amorphous As20Sb15Se65 / an ML model of a learned potential / density 4.65 g/cm³
Be1 Ga1 K1 Se3 (C222$_1$), temperature: 300 / ML-r2SCAN meta-GGA / mean lattice thermal conductivity with one isotope of each element at 300 K by the Boltzmann equation in r2SCAN 1.64 W/(m K)
Na1 P2 Pt1 Rb1 (Cmcm), P–Pt exchange defect, charge: 0 / ML-r2SCAN meta-GGA / energy to exchange two nearby atoms 1.74 eV
S dissolved in Al at 450 K / ML-r2SCAN meta-GGA / free energy of segregation to grain boundaries -1.09 eV